{"formula": "Fe4Al2GeSi2(100) surface", "sg": "C2/m", "xc": "ML-RPBE", "hydrogen adsorption energy calculated with the RPBE functional [eV]": -0.36}
{"formula": "Ti4Mo3Ni", "sg": "Pmmm", "xc": "ML-r2SCAN meta-GGA", "plasma energy [eV]": 5.24}